Properties predicted by machine learning.

Q: What does ML-HSE06 + spin-orbit coupling give for indium phosphide/Ga0.875Al0.125P, (001) orientation, at the in-plane lattice constant of In0.5Al0.5As (remark: this method failed a lab check)?
A: The barrier height for holes going from the first layer to the second layer is -0.31 eV.

Task: estimate the ML-r²SCAN result for the (111) surface of Pd3PtIn (P-1).
Answer: E_vac − E_F 4.78 eV